Learned estimates of DFT results for materials that may not exist:

KLuF4 [Cmcm] by ML-DFT (r2SCAN) → hole mass 8.1 m_e